# Properties predicted by machine learning

Calculations on HfNiO₆Te (P3̄1c, #163) with ML-r2SCAN+U yield an energy separation to the next conduction band of the same spin of 0.31 eV. Calculations on HgZnNi2F8 (Cmmm) with ML-r2SCAN+U yield an energy separation to the next conduction band of the same spin of 1.37 eV. Calculations on BaCe2CoO5 (Pnma) with ML-r2SCAN+U yield an energy separation to the next conduction band of the same spin of 0.01 eV. With ML-r2SCAN+U, we obtain for Cu₂Fe₂O₁₃Si₄ (P2₁/m, #11) an energy separation to the next conduction band of the same spin of 0.00 eV. Calculations on Ca₂F₈NaPu (I4/mmm, #139) with ML-r2SCAN+U yield an energy separation to the next conduction band of the same spin of 0.04 eV. With ML-r2SCAN+U, we obtain for FeGe₂O₈Ta (I4̄m2, #119) an energy separation to the next conduction band of the same spin of 0.02 eV. With ML-r²SCAN, we obtain for Hg4MnS5 (Cm) an energy separation to the next conduction band of the same spin of 1.33 eV. Calculations on MgNiSe₄Sn (Imma, #74) with ML-r2SCAN+U yield an energy separation to the next conduction band of the same spin of 0.25 eV. Calculations on EuNaO₂ (P6₃/mmc, #194) with ML-r²SCAN yield an energy separation to the next conduction band of the same spin of 0.01 eV. Calculations on Al₂O₁₂RuU₃ (R3̄m, #166) with ML-r²SCAN yield an energy separation to the next conduction band of the same spin of 0.03 eV. With ML-r2SCAN+U, we obtain for LaHfNiO6 (I41/a) an energy separation to the next conduction band of the same spin of 0.06 eV. Calculations on Cu₂F₈Mg (P1̄, #2) with ML-r2SCAN+U+rVV10 yield an energy separation to the next conduction band of the same spin of 0.09 eV. With ML-r²SCAN, we obtain for CEuO₅Si (R3̄, #148) an energy separation to the next conduction band of the same spin of 0.31 eV. With ML-r2SCAN+U, we obtain for F₁₀Fr₃KPu (Imm2, #44) an energy separation to the next conduction band of the same spin of 0.05 eV. With ML-r2SCAN+U+rVV10, we obtain for CsRbLiCoBr6 (P-1) an energy separation to the next conduction band of the same spin of 0.02 eV. Calculations on Br₈Cu₂Pu (C2/m, #12) with ML-r2SCAN+rVV10 yield an energy separation to the next conduction band of the same spin of 0.06 eV.